Machine-learning estimates (not calculations).

According to ML-HSE, KClO4 (space group Pnma, orthorhombic) has an electronic permittivity of 2.14.
According to ML-HSE, ZrTiMoO6 (space group Pc) has an electronic permittivity of 5.96.
According to ML-r²SCAN, Ag6O(SO4)2 (space group Fm-3m, cubic) has an electronic permittivity by r2SCAN of 4.24.
At the ML-HSE level, Li2Te2O7 (space group Imma, orthorhombic) shows an electronic permittivity of 3.46.